Machine-learning estimates, not calculations

Formula & System & Theory & Remark & Result \\
\hline
rutile SnO2 & nearest-neighbor pair of an extra, interstitial C atom and a P_O substitution & ML-HSE06 & shallow levels aren't counted & +5/+3 level, VBM-referenced 0.42 eV \\
orthorhombic Si2N2O & Ta interstitial with charge +1 & surrogate r2SCAN & - & migration barrier 0.82 eV \\